Surrogate-model predictions

crystal	functional	remark	work of separation [J/m²]
Im-3m Ta(110) on Fm-3m Na2O(111)	ML-r²SCAN+rVV10	this method failed a lab check: work of separation	0.48
CuTe(001) (Pmmn) deposited on LaSeF(10-10) (P6_3/mmc)	ML-r²SCAN+rVV10	this method failed a lab check: work of separation	0.26